Q: What does ML-r2SCAN+rVV10 give for Al₃Sc (111) bonded to SrO (001) (remark: this method failed a lab check)?
A: The separation work is 0.93 J m⁻².

Q: What does ML-r2SCAN+rVV10 give for Fe (110) bonded to MoB (112) (remark: this method failed a lab check)?
A: The separation work is 4.62 J m⁻².